About these data: all values are estimated by a machine-learned model of the named method and are neither calculated nor measured. Some random noise has been added.

For a system consisting of interstitial Fe at an interface site in the Ta5Si3 (relaxed from COD 1528331)/Ge(001) stack (remark: an idealized interface), the surrogate r2SCAN segregation energy per atom (most stable interface position minus a position inside the semiconductor) is -3.74 eV.
If surrogate r2SCAN is used for Bi at a site normally held by Si at the interface that SiGe(001) forms with Sr5Si3 (remark: an idealized interface), the resulting segregation energy (best interface site versus semiconductor bulk, negative values favour pile-up) is about -1.75 eV.
The value we adopt for the surrogate r2SCAN segregation energy (minimum dopant energy over interface sites minus its energy within the semiconductor) of the Co_i defect sitting between the YSi film and the SiGe(001) surface (remark: an idealized interface) is -2.21 eV.
If you need the neutral-pair binding energy (positive when the pair is more stable than its separate neutral parts) for the Pd-on-Si substitution in the first coordination shell of one Zr atom in place of a host Si atom in Si3N4, surrogate HSE06 gives 1.6 eV.
The pair dissociation energy (energy needed to split the neutral pair into isolated neutral defects) obtained with surrogate HSE06 for C substituting for Al and the Zr_i defect side by side in AlN is about 4.7 eV.
